# Predictions of a model fitted to DFT for materials that may not exist (not first-principles results)

[ML-r²SCAN+rVV10] tetragonal CuAlSe₂(110) on top of cubic InAs(110) (remark: this method failed a lab check): interface separation energy = 0.58 J m-2